# Neural-network predictions for real and hypothetical materials

Pb (111) bonded to CeO₂ (111) by ML-r2SCAN+rVV10 with HSE06 band edges → electron barrier height 0.84 eV